Rough figures, taken from calculations and perturbed at random

monoclinic HfO<sub>2</sub> (space group P2<sub>1</sub>/c), helium interstitial migration, neutral charge state
functional: approximate r²SCAN
energy barrier for migration within the (1 0 0) plane: 1.14 eV